Rough figures, taken from calculations and perturbed at random

Within approximate HSE06 hybrid DFT, a complex of substitutional cadmium on the gallium site and substitutional beryllium on the gallium site (Cd(Ga)–Be(Ga)) in wurtzite GaN (P6₃mc, No. 186) is found to have a binding energy of the complex for Be(Ga)⁻ + Cd(Ga)⁰ → (Be(Ga)-Cd(Ga))⁻ (positive means attraction) of 0.48 eV.